Values estimated by a neural network for known or invented materials

[ML-r2SCAN+rVV10 with HSE06 band edges] cubic Rb₂PtCl₆(111)/trigonal SrGeTeO₆(0001): valence band offset of Rb₂PtCl₆ with respect to SrGeTeO₆ = -0.84 eV
[ML-r2SCAN+rVV10 with HSE06 band edges] orthorhombic BiInO₃(010)/cubic SrTiO₃(110): valence band offset of BiInO₃ with respect to SrTiO₃ = 0.37 eV
[ML-r2SCAN+rVV10 with HSE06 band edges] PbFCl-type BaHBr(001)/monoclinic BiVO₄(110): valence band offset of BaHBr with respect to BiVO₄ = 0.76 eV
[ML-r2SCAN+rVV10 with HSE06 band edges] Pm-3m TlBr(110) on Ia-3 Y2O3(110): valence band offset of TlBr with respect to Y₂O₃ = 1.36 eV
[ML-r2SCAN+rVV10 with HSE06 band edges] tetragonal Rb₂CaH₄(001)/pyrite-type RuTe₂(100): valence band offset of Rb₂CaH₄ with respect to RuTe₂ = -0.06 eV
[ML-r2SCAN+rVV10 with HSE06 band edges] P42/mnm Bi2MgO6(100) on P-4m2 InGaAs2(001) [zincblende (100)]: valence band offset of Bi₂MgO₆ with respect to InGaAs₂ = -1.92 eV
[ML-r2SCAN+rVV10 with HSE06 band edges] cubic CdSe(110)/cubic PbS(100): valence band offset of CdSe with respect to PbS = -0.83 eV
[ML-r2SCAN+rVV10 with HSE06 band edges] rhombohedral MgAl₂Se₄(0001)/trigonal MgAl₂C₂(0001): valence band offset of MgAl₂Se₄ with respect to MgAl₂C₂ = -1.30 eV
[ML-r2SCAN+rVV10 with HSE06 band edges] cubic Cu₃NbS₄(110)/corundum-type Mg₄Nb₂O₉(0001): valence band offset of Cu₃NbS₄ with respect to Mg₄Nb₂O₉ = 1.94 eV
[ML-r2SCAN+rVV10 with HSE06 band edges] antifluorite Li₂O(111)/chalcopyrite CaGeN₂(001): valence band offset of Li₂O with respect to CaGeN₂ = -1.37 eV
[ML-r2SCAN+rVV10 with HSE06 band edges] tetragonal Si₃Ge(112) [diamond structure (110)]/tetragonal ZnF₂(100): valence band offset of Si₃Ge with respect to ZnF₂ = 5.07 eV
[ML-r2SCAN+rVV10 with HSE06 band edges] half-Heusler NbFeSb(110)/zinc-blende ZnTe(110): valence band offset of NbFeSb with respect to ZnTe = 0.84 eV